## hexagonal Ba3SrAl8Ge8 (P-6m2, No. 187)
ML-r2SCAN results
absorptive part of the interband relative permittivity at 5 eV: 7.90